These notes report only estimates from a machine-learned model of what the named methods would give, not calculations or measurements. Some random noise has been added.

In surrogate r2SCAN, the relaxed separation work (lower of the values for leaving the impurity on the film or on the substrate) associated with an interface holding N at a coverage of 3/4 ML between Al(001) and Mo2C(110) (remark: not checked against measurements) is 2.4 J/m^2.
Property: interface segregation energy; system: an interstitial Co atom at the interface between TaRu (relaxed from COD 1523017) and SiGe(100) (remark: an idealized interface); surrogate r2SCAN value: -2.90 eV.
Modelling the Sn(100)/HfN(001) interface with F at 2.7 atoms per nm² (remark: not checked against measurements) with surrogate r2SCAN, one finds that the separation energy per unit area (after relaxation, impurity kept on the side that minimizes the energy) is 0.55 J/m^2.
When Sn on Si's site next to Y on Si's site in zinc-blende SiGe (F-43m, an ordered alloy) is treated with surrogate HSE06, the pair binding energy (positive if bound) for neutral pair from neutral constituents is -0.17 eV.
The segregation energy (best interface site versus semiconductor bulk, negative values favour pile-up) obtained with surrogate r2SCAN for one Ni atom in an interstitial position at the interface of La on Si(100) (remark: an idealized interface) is -1.0 eV.
When boron substituting for germanium next to a scandium interstitial defect (B_Ge–Sc_i) in zinc blende SiGe (F-43m, ordered alloy structure) is treated with surrogate HSE06, the association energy (positive = bound) for neutral defects is 1.67 eV.
With exchange and correlation described by surrogate HSE06, the trapping energy (energy released when the neutral cluster binds one more neutral interstitial) for the complex formed when interstitial Li joins a complex of one vacancy and four Al on adjoining lattice sites in diamond cubic Si (Fd-3m) is 0.82 eV.
Surrogate r2SCAN puts the bulk-to-interface transfer energy (dopant energy at the best interface site minus that in the semiconductor) for substitutional C on the Si site at the SiGe(100) face beneath a layer of Ni3Si (remark: an idealized interface) at -0.6 eV.
